Estimates from a network trained on simulations (not simulated directly)

ML-r²SCAN run on Au2Ru2Rh7 (space group P-1) finished: largest intraband plasma frequency = 4.72 eV
ML-r²SCAN run on Y4Au3In (space group Pmm2) finished: largest intraband plasma frequency = 4.25 eV
ML-r²SCAN run on La2Pd4Ga3Al (space group P-4m2) finished: largest intraband plasma frequency = 4.82 eV
ML-r2SCAN+rVV10 run on Ba2ZnYTe5 (space group Cmc21) finished: largest intraband plasma frequency = 2.11 eV